Estimates, from a fitted model

Columns: ML-estimated bandgap [eV]; ML-estimated thermal conductivity k [W/(m K)]; ML-estimated bulk modulus B [GPa]; ML-estimated zero-frequency dielectric constant
DyBr₀.₄Cl₀.₆O 5.6 3.2 54 11.9
V₂SO₆ 1.6 3.2 43 8.5
Rb2GaAlSe4 2.9 0.9 20 7.5
K₄V₂Se₁₁ 1.4 0.79 18 9.9
MgNi₂F₆ [P3̄1m, No. 162] 6.1 6.2 100 5.00
K₂NaSbCl₆ 3.2 0.58 17 8.4
La₁.₈Ho₀.₂CuS₄ 2.0 1.2 73 19.4
Na₀.₀₅Li₀.₉₅InTe₂ 1.8 2.5 27 9.5
ZnIn₂O₄ 3.1 12 170 9.9
Lu₂MgO₄ 5.7 4.5 140 14.7
Sc₀.₇La₀.₃CuCa₀.₀₃O₂ 3.7 3.3 130 13.0
MgCd0.9Cr0.1Ge2As4 1.0 4.0 66 14.1
KP₄N₇ 4.8 11 120 9.7
KBaAl₅O₉ 5.8 2.7 90 9.7
Ba₂SrCr₂O₆ 2.2 2.0 110 15.4
MnIn2Ga2S8 2.8 1.7 40 9.8